Predictions of a model fitted to DFT.

LaPtAgHf2 (#129)
functional: ML-r2SCAN
resistivity times mean free path along worst axis: 31 ×10⁻¹⁶ Ω m²

RbLiPr2Mo4O16 (#15)
functional: ML-r2SCAN
remark: 4f levels left out
predicted gap slope with log volume: 1.7 eV